Machine-learning estimates, not calculations

With ML-predicted r2SCAN+rVV10, we obtain for orthorhombic AlInN2(010) [wurtzite (10-10)] covered by orthorhombic MgTi2O5(110) an interface separation energy of 2.1 J/m2.
Calculations on cubic CoAl(110) covered by hexagonal Hf5Ge3(10-11) with ML-predicted r2SCAN+rVV10 yield an interface separation energy of 3.32 J/m2.
Calculations on cubic Na3OCl(110) covered by rhombohedral Y2C(0001) with ML-predicted r2SCAN+rVV10 (remark: this method failed a lab check: work of separation) yield an interface separation energy of 0.36 J/m2.
With ML-predicted r2SCAN+rVV10, we obtain for tetragonal GeO2(100) covered by cubic NbC(100) (remark: this method failed a lab check: work of separation) an interface separation energy of 1.3 J/m2.
With ML-predicted r2SCAN+rVV10, we obtain for tetragonal Ni3P(110) covered by cubic TiN(100) an interface separation energy of 2.5 J/m2.
Calculations on orthorhombic ZrO2(100) covered by cubic Ag(100) with ML-predicted r2SCAN+rVV10 (remark: this method failed a lab check: work of separation) yield an interface separation energy of 0.68 J/m2.
Calculations on cubic Na2S(111) covered by rhombohedral Pt2Te3(0001) with ML-predicted r2SCAN+rVV10 (remark: this method failed a lab check: work of separation) yield an interface separation energy of 0.26 J/m2.
With ML-predicted r2SCAN+rVV10, we obtain for the NaTaO3(010)/Ti(0001) interface (remark: this method failed a lab check: a work of adhesion's change between two substrates) a work of interfacial separation per unit area of 1.43 J/m2.